HoRh (space group Pm-3m), (111) surface by ML-r²SCAN -> surface energy 1.61 J/m2
Ca₄NiAg (space group I4̄) by ML-r²SCAN -> predicted band gap 0.00 eV
Cd₂Pd₃O₈ (space group I4̄m2) by ML-r2SCAN+U -> bulk modulus 140 GPa
RhSi (110)–Li (110) interface by ML-r2SCAN+rVV10 (remark: this method failed a lab check) -> work of separation 2.36 J/m²
glassy Si₀.₈₁Ge₀.₁₉O₂ by ML-r²SCAN (remark: a learned potential made the glass) -> static dielectric constant 4.09
InTa₃O₉ (space group P2₁) by ML-r²SCAN -> static dielectric constant 57.4
MgRuSi₄ (space group I4/mcm) by ML-r²SCAN -> predicted band gap 0.00 eV
KTb₂CuTe₄ (space group Cmcm) by ML-r²SCAN -> hole mass 0.47 m_e